Learned estimates of DFT results for possibly hypothetical materials.

We ran ML-r2SCAN with HSE06 band edges on sulfur replacing nitrogen in chalcopyrite BeGeN2 (remark: further charges may be stable) and found that its (+1/0) charge transition level above the VBM is 4.0 eV.
We ran ML-r2SCAN with HSE06 band edges on fluorine replacing sulfur in PbCa3S4 (No. 11) (remark: further charges may be stable) and found that its (+1/0) charge transition level above the VBM is 2.3 eV.
We ran ML-r2SCAN+rVV10 with HSE06 band edges on iron replacing cadmium in Cd5SeS4 (No. 160) (remark: further charges may be stable) and found that its (+1/0) charge transition level above the VBM is 0.8 eV.
When cobalt replacing tantalum in Ta2GdK2RbO8 (No. 49) is calculated with ML-DD-RSH-CAM (remark: further charges may be stable), the (+1/0) charge transition level above the VBM is 1.5 eV.
When hydrogen replacing oxygen in Mo3CaSr2O12 (No. 88) is calculated with ML-r2SCAN with HSE06 band edges (remark: further charges may be stable), the (+1/0) charge transition level above the VBM is 3.8 eV.
We ran ML-r2SCAN with HSE06 band edges on antimony replacing tin in SnCaF6 (No. 225) (remark: further charges may be stable) and found that its (+1/0) charge transition level above the VBM is 5.7 eV.
We ran ML-HSE on samarium replacing strontium in TaSrKSe4 (No. 11) (remark: further charges may be stable; 4f levels left out) and found that its (+1/0) charge transition level above the VBM is 2.3 eV.
When an aluminum interstitial in Al3TlP4 (No. 215) is calculated with ML-HSE (remark: further charges may be stable), the (+1/0) charge transition level above the VBM is 2.0 eV.
When chlorine replacing oxygen in PdSn5Sr3Ra9O24 (No. 2) is calculated with ML-r2SCAN with HSE06 band edges (remark: further charges may be stable), the (+1/0) charge transition level above the VBM is 2.1 eV.
When interstitial Li in Pb5Ti5O14 (P1) is calculated with ML-HSE (remark: further charges may be stable), the (+1/0) charge transition level above the VBM is 1.2 eV.
When chlorine replacing sulfur in GeIrS (No. 4) is calculated with ML-HSE (remark: further charges may be stable), the (+1/0) charge transition level above the VBM is 0.8 eV.
We ran ML-HSE on a missing oxygen atom in AlIn15Pb8O40 (No. 8) (remark: further charges may be stable) and found that its (+1/0) charge transition level above the VBM is 1.7 eV.
When a selenium interstitial in BaSe (No. 225) is calculated with ML-HSE (remark: further charges may be stable), the (+1/0) charge transition level above the VBM is 0.3 eV.
When silicon replacing aluminum in Al3GaN4 (No. 8) is calculated with ML-r2SCAN with HSE06 band edges (remark: further charges may be stable), the (+1/0) charge transition level above the VBM is 4.9 eV.
We ran ML-r2SCAN+rVV10 with HSE06 band edges on Sb on Ge's site in Sr2GeSe4 (Ama2) (remark: further charges may be stable) and found that its (+1/0) charge transition level above the VBM is 1.8 eV.
We ran ML-HSE on fluorine replacing sulfur in InScZnS4 (No. 74) (remark: further charges may be stable) and found that its (+1/0) charge transition level above the VBM is 2.0 eV.